Estimates, from a fitted model

For each compound: ML-estimated dielectric constant; ML-estimated forbidden gap [electronvolts]; ML-estimated melting point [K]; ML-estimated nanoindentation hardness [GPa]; ML-estimated dielectric constant ε_∞
Ni0.98Mg0.02VO5.5H4 6.8 2.53 836 3.59 3.4
Ba8 Bi3 Cr2 Nb3 O26 37.7 2.09 1587 4.14 4.9
Sr3BaNb2O14N2 13.6 3.57 1286 2.78 3.4
O8 P1 Se2 Y1 10.1 5.35 1054 4.54 3.5
elemental fluorine [Cmce] 2.69 6.25 75.6 0.54 2.2
I0.8Cl0.2 4.95 1.40 331 0.51 6.3
Sr5Ta3.7Nb0.3O15 34.5 4.29 2001 7.6 4.1
Bi1 O6 Ta1 Ti1 [Pbcn] 91 3.09 1603 6.3 5.7
Li2.9Ag0.1TaB0.076O4.115 16.0 4.21 1496 5.9 3.6
Sr3CaNb2O9 32.8 3.88 2270 7.4 4.2
MgCl0.5Br1.5 [P4/n] 6.6 6.54 926 0.69 3.2
PbGe0.76Zr0.24O3 60 3.75 1321 4.16 4.6
Ca2 Cu2 P2 Se1 16.0 1.40 1432 3.75 9
Ca9 Fe6 O24 Pr2 S1 18.5 2.25 1712 6.6 4.2
Lu2 O15 Sn1 V4 11.1 2.95 1568 6.3 3.9
Cl2 Mo1 O5 Sr3 8.5 3.85 1490 2.79 3.2